Properties predicted by machine learning (not calculations)

According to ML-r²SCAN, CaSc2Au4Al in R-3m has an estimated bandgap energy of 0.0 eV. At the ML-r²SCAN level, Dy3Pt13B2 in P6/mmm (remark: 4f levels left out) shows an estimated bandgap energy of 0.0 eV.